Read every value below as a machine-learned estimate of what the stated method would give, not as a calculation or measurement. Some random noise has been added.

For reference, the ML-r2SCAN segregation energy per dopant atom for Se occupying one Si site at the interface between YB12 and Si(110) (remark: an idealized interface) is -1.8 eV.
For the Zn(0001)/Ga2O3(100) (β-gallia structure) stack with S at a dose of 1.2e15 cm^-2 between the layers (remark: not checked against measurements), the ML-r2SCAN work of separation after relaxation is 0.0 J/m².
For a system consisting of Ag(111)/B-ended TaB2(0001) (aluminium diboride structure) with O at a dose of 1.0e15 cm^-2 between film and substrate (remark: this method has passed no lab check, and failed one on pairs that react), the ML-r2SCAN+rVV10 relaxed film-substrate work of separation is about 1.3 J/m2.
Result for SiGe, ordered as zinc blende (the real alloy is random) containing substitutional Ca on the Ge site and Co on the Ge sublattice as nearest neighbours, ML-HSE06 level, defect binding energy (pair and separate parts all uncharged, positive means bound): about 1.1 eV.
